Values estimated by a neural network for materials that may not exist (not calculations).

[ML-r²SCAN with HSE06 band edges] ruthenium diphosphide (Pnnm, orthorhombic), selenium incorporated on the phosphorus sublattice, optimal growth conditions for forming the defect (remark: further charges may be stable): formation energy with Fermi level in mid gap = 0.22 eV
[an ML model of the study of a defect (r²SCAN+rVV10, against HSE06's band edges)] InGaP2 (P-4m2, tetragonal), gallium-on-indium antisite defect (remark: further charges may be stable): defect's formation energy in mid-gap, under the growth that favours it = -0.04 eV
[an ML model of the study of a defect (r²SCAN+rVV10, against HSE06's band edges)] BaSn2S3 (P21/m), interstitial F (remark: further charges may be stable): defect's formation energy in mid-gap, under the growth that favours it = 0.94 eV
[ML-r²SCAN+rVV10 with HSE06 band edges] Ge3TeS2 (P3m1, trigonal), interstitial hydrogen, optimal growth conditions for forming the defect (remark: further charges may be stable): formation energy with Fermi level in mid gap = 1.44 eV